Machine-learning estimates, not calculations

| formula | system | method | remark | result |
|---|---|---|---|---|
| orthorhombic disilicon dinitride oxide | S diffusing interstitially, +2 charge state | surrogate DFT-HSE06 | - | migration barrier 0.93 eV |
| alpha-alumina | defect pair of a P-for-Al substitution and a F interstitial defect (P_Al–Fᵢ) | ML-predicted DFT-HSE06 | shallow levels aren't counted | transition level above valence band (+1/-1) 5.13 eV |